# Estimates from a network trained on simulations for real and hypothetical materials (not calculations)

With ML-r²SCAN+rVV10, we obtain for Rb4InSbSe6 (Cm) an E_f of -1.02 eV per atom.